| Compound | Symmetry | Theory | Remark | Result |
|---|---|---|---|---|
| Mo6CsS12(001) slab | P-1 | ML-r2SCAN | - | surface energy 0.1 J/m2 |
| body-centered cubic tungsten(110)/tantalum monoboride (111) interface, lattice match 2 | - | ML-r²SCAN+rVV10 | this method failed a lab check | work of separation 5.8 J/m² |